ordered ScSb$_{0.6}$As$_{0.4}$Rh (space group Pmn2$_{1}$, No. 31) was studied in ML-DFT-r2SCAN, where its minimum unscreened plasma energy over polarizations equals 1.6 eV.

Within ML-DFT-r2SCAN, CoNiCu2 (space group I-4m2) is found to have a minimum unscreened plasma energy over polarizations of 6.4 eV.

Ti$_{4}$RhPt (space group P4/mmm, No. 123) was studied in ML-DFT-r2SCAN, where its minimum unscreened plasma energy over polarizations equals 3.0 eV.

Mg$_{2}$Ga$_{5}$Te (space group Pbam, No. 55) was studied in ML-DFT-r2SCAN, where its minimum unscreened plasma energy over polarizations equals 5.7 eV.

Within ML-DFT-r2SCAN, La3Co10Sn6B2Pd3 (space group P-6) is found to have a minimum unscreened plasma energy over polarizations of 1.6 eV.

Within ML-DFT-r2SCAN, Hf$_{5}$Be$_{10}$ZnRh$_{2}$ (space group F222, No. 22) is found to have a minimum unscreened plasma energy over polarizations of 2.5 eV.

MnRuIr$_{2}$ (space group P4/mmm, No. 123) was studied in ML-DFT-r2SCAN, where its minimum unscreened plasma energy over polarizations equals 5.2 eV.

Within ML-DFT-r2SCAN, Ni3Co2 (space group R-3c) is found to have a minimum unscreened plasma energy over polarizations of 6.3 eV.

Within ML-DFT-r2SCAN, Sr$_{2}$Y$_{8}$ZrAlIn$_{10}$ (space group Imm2, No. 44) is found to have a minimum unscreened plasma energy over polarizations of 1.7 eV.

Ca$_{3}$Al$_{4}$Ge$_{4}$ (space group C2/m, No. 12) was studied in ML-DFT-r2SCAN, where its minimum unscreened plasma energy over polarizations equals 1.7 eV.

ScLiGa (space group Imma, No. 74) was studied in ML-DFT-r2SCAN, where its minimum unscreened plasma energy over polarizations equals 3.9 eV.

Within ML-r2SCAN+rVV10, BaSnSe₂F (space group P4/nmm) is found to have a minimum unscreened plasma energy over polarizations of 0.1 eV.

Within ML-DFT-r2SCAN, NbMoIr6 (space group P4/mmm) is found to have a minimum unscreened plasma energy over polarizations of 5.5 eV.

Within ML-DFT-r2SCAN, Sr3Zn2In3 (space group Pmma) is found to have a minimum unscreened plasma energy over polarizations of 2.7 eV.

BaAg$_{3}$S$_{3}$ (space group P6$_{3}$/m, No. 176) was studied in ML-DFT-r2SCAN, where its minimum unscreened plasma energy over polarizations equals 1.0 eV.

Within ML-DFT-r2SCAN, Ca₂AlBi₃ (space group P-4m2) is found to have a minimum unscreened plasma energy over polarizations of 1.2 eV.

Zr$_{6}$AgP$_{2}$ (space group P$\bar{6}$2m, No. 189) was studied in ML-DFT-r2SCAN, where its minimum unscreened plasma energy over polarizations equals 2.2 eV.

ordered TaGa$_{0.2}$Al$_{0.8}$ (space group P4/mmm, No. 123) was studied in ML-DFT-r2SCAN, where its minimum unscreened plasma energy over polarizations equals 3.8 eV.

Within ML-DFT-r2SCAN, ordered Sc$_{3}$AsTe$_{0.5}$Se$_{1.5}$ (space group C2/m, No. 12) is found to have a minimum unscreened plasma energy over polarizations of 2.6 eV.

RhPd$_{2}$Ir (space group P4/mmm, No. 123) was studied in ML-DFT-r2SCAN, where its minimum unscreened plasma energy over polarizations equals 5.9 eV.

PdIn$_{31}$Sb$_{32}$ (space group P$\bar{4}$3m, No. 215) was studied in ML-r2SCAN+rVV10, where its minimum unscreened plasma energy over polarizations equals 1.0 eV.

YLaAu$_{4}$Ge$_{2}$ (space group R$\bar{3}$m, No. 166) was studied in ML-DFT-r2SCAN, where its minimum unscreened plasma energy over polarizations equals 3.7 eV.

Within ML-DFT-r2SCAN, La2Co4GaSb3 (space group P-4m2) is found to have a minimum unscreened plasma energy over polarizations of 1.8 eV.

Within ML-DFT-r2SCAN, CaAlSi$_{5}$Pt$_{2}$ (space group Cm, No. 8) is found to have a minimum unscreened plasma energy over polarizations of 2.7 eV.

Within ML-r2SCAN+rVV10, Ba$_{16}$TiMn$_{2}$Ge$_{2}$Pt$_{7}$ (space group Pm, No. 6) is found to have a minimum unscreened plasma energy over polarizations of 0.9 eV.

Y$_{10}$MgInAu$_{8}$ (space group I2$_{1}$2$_{1}$2$_{1}$, No. 24) was studied in ML-DFT-r2SCAN, where its minimum unscreened plasma energy over polarizations equals 3.0 eV.

Within ML-DFT-r2SCAN, La2Au7Al3 (space group P2/m) is found to have a minimum unscreened plasma energy over polarizations of 4.2 eV.

Within ML-DFT-r2SCAN, Mg$_{4}$AgZn$_{3}$ (space group R$\bar{3}$m, No. 166) is found to have a minimum unscreened plasma energy over polarizations of 8.0 eV.

Cu$_{2}$AlGe (space group P2$_{1}$/m, No. 11) was studied in ML-DFT-r2SCAN, where its minimum unscreened plasma energy over polarizations equals 5.7 eV.

Within ML-DFT-r2SCAN, Sr3Ir2Ga4 (space group C2/m) is found to have a minimum unscreened plasma energy over polarizations of 1.8 eV.

Within ML-DFT-r2SCAN, ScTi8Nb7Mo6 (space group Imm2) is found to have a minimum unscreened plasma energy over polarizations of 2.9 eV.

In2MnAl (space group P4/mmm) was studied in ML-DFT-r2SCAN, where its minimum unscreened plasma energy over polarizations equals 5.3 eV.